Estimated by a model fitted to DFT

Formula  System  Functional  Migration barrier [eV]
zinc-blende gallium antimonide  Ge diffusing interstitially, charge state 0  ML-r2SCAN meta-GGA  0.64
β-gallium oxide  Au diffusing interstitially, charge state -1  surrogate r2SCAN meta-GGA  0.78
fcc rhodium  migration of the N_{Rh}–v_{Rh} pair  ML-r2SCAN meta-GGA  1.18
zinc-blende cadmium telluride  migration of the C_{Cd}–v_{Cd} pair, charge state 0  surrogate r2SCAN meta-GGA  2.47